Surrogate-model predictions for real and hypothetical materials (not calculations).

## glassy Lu₂O₃-doped ZnO (23.5 mol% Lu₂O₃)
ML-r2SCAN+rVV10 results
remark: a learned potential made the glass
ΔE_form: -2.44 eV per atom

## amorphous Sb76K18Ge6 oxide
ML-r2SCAN+rVV10 results
remark: a learned potential made the glass
ΔE_form: -1.53 eV per atom

## glassy Ag₁₈Al₁₇Ge₆₅
ML-r2SCAN+rVV10 results
remark: a learned potential made the glass
ΔE_form: 0.13 eV per atom

## glassy Si₀.₆₅H₀.₃₅ (2.288 g/cm3)
ML-r2SCAN+rVV10 results
remark: a learned potential made the glass
ΔE_form: 0.24 eV per atom

## glassy ZrO₂-La₂O₃-HfO₂ (28.2 mol% La₂O₃ and 15.4 mol% HfO₂, balance ZrO₂)
ML-r2SCAN+rVV10 results
remark: a learned potential made the glass
ΔE_form: -3.74 eV per atom

## glassy Si₀.₆₉Y₀.₃₁OxNy (N/(N+O) = 0.17)
ML-r2SCAN+rVV10 results
remark: a learned potential made the glass
ΔE_form: -2.90 eV per atom

## glassy BaO-Bi₂O₃ (29.9 mol% Bi₂O₃, balance BaO)
ML-r2SCAN+rVV10 results
remark: a learned potential made the glass
ΔE_form: -2.10 eV per atom

## melt-quenched amorphous B₁₂Hf₄₈W₄₀
ML-r2SCAN results
remark: a learned potential made the glass
ΔE_form: 0.10 eV per atom

## glassy Si₀.₆₄B₀.₃₆ (3.098 g/cm3)
ML-r2SCAN+rVV10 results
remark: a learned potential made the glass
ΔE_form: 0.35 eV per atom

## amorphous C39H61 at 2.467 g/cm³
ML-r2SCAN+rVV10 results
remark: a learned potential made the glass
ΔE_form: 0.08 eV per atom

## glassy In₀.₅₈Zn₀.₂₃Sn₀.₁₉O₁.₄₈
ML-r2SCAN+rVV10 results
remark: a learned potential made the glass
ΔE_form: -1.73 eV per atom

## melt-quenched amorphous Co₁₆Fe₇₂P₁₂
ML-r2SCAN results
remark: a learned potential made the glass
ΔE_form: -0.04 eV per atom